ML estimates.

[ML-r²SCAN with hybrid band edges] film of amorphous Nd0.8Ba0.2O0.85N0.37 on GaN (remark: a learned potential made the glass; this method failed a lab check; 4f levels left out): conduction-edge offset (insulator minus the semiconductor) = 0.34 eV
[ML-r2SCAN] C12H8N2O7S (space group Cc, No. 9), neutral O vacancy, O-rich: formation energy = 1.30 eV
[ML-r²SCAN+rVV10] rubidium zinc phosphate (RbZnPO4) (space group P2_1, No. 4): isotopically pure average lattice thermal conductivity at 300 K (r2SCAN, BTE) = 0.96 W m-1 K-1
[ML-r2SCAN] Cr1 Mn1 Nb1 Ta1 (001) surface (space group P4mm, No. 99): surface energy = 2.95 J/m^2